ML-r²SCAN predicts that monoclinic CaGeSe2 [#6] has an ion-clamped dielectric constant (r²SCAN) of 11.0.